| compound | space group | method | remark | result |
|---|---|---|---|---|
| ScAlSi(10-10) | P-62m | ML-r2SCAN | - | work function 3.74 eV |
| Si3Ge (210) (P-4m2) [diamond structure (310)] covered by Ba3As2O8 (0001) (R-3m) | - | ML-r2SCAN+rVV10 | this method failed a lab check | work of separation 0.33 J/m² |
| C7H9BrClNO4 | P-1 | ML-r2SCAN and r2SCAN+rVV10 | - | static dielectric constant 4.25 |
| Sc3MgCu2 | P-3 | ML-r2SCAN | - | plasma frequency 2.58 eV |
| Ba3Pt2La4 | C2/m | ML-r2SCAN+rVV10 | - | plasma frequency 1.81 eV |
| Ta4ZnGaC2 | Cmc2_1 | ML-r2SCAN | - | bulk modulus 214 GPa |
| Mn3(TeO3)4 | P-1 | ML-HSE06 | - | estimated band gap 1.99 eV |
| ScHfZnAl | P4mm | ML-r2SCAN | - | formation energy -0.36 eV per atom |